Estimates, from a fitted model

For each compound: ML-estimated band gap [eV]; ML-estimated bulk modulus [GPa]; ML-estimated formation enthalpy [eV/atom]; ML-estimated Young's modulus [GPa]
LiAlTe2O6 (Pbca): 4.47, 54, -1.9, 85
ZnGa2O3.4Se0.6: 3.36, 112, -2.0, 117
Mo0.11W0.89S2: 2.09, 57, -0.9, 102
KLi2BiCl6: 3.50, 19.6, -1.6, 23.8
Ca3N1.98As0.02: 1.55, 80, -0.9, 98
Cd4Co0.005GeSe0.18S5.82: 2.49, 46.4, -0.68, 49.7
Re3Te7Br7: 0.93, 21.1, -0.31, 29.6
H9Ge6IFNO: 3.05, 16.1, -0.40, 18.7
YbS1.9O0.1 (P21/m): 1.73, 75, -1.9, 80
ZnSb2WO7: 3.28, 63, -1.8, 85
Mg0.8Be0.2O: 7.81, 165, -3.1, 301
Ho4SnSe7: 1.46, 62, -1.8, 79
GaAs0.05N0.95: 2.78, 189, -0.68, 268
Cs10Mg4Ge4S17: 3.41, 19.5, -1.3, 21.2
Rb2Hg3Se4: 1.95, 23.2, -0.68, 28.9
Br3I3Rb2Sn: 1.62, 11.6, -1.2, 14.1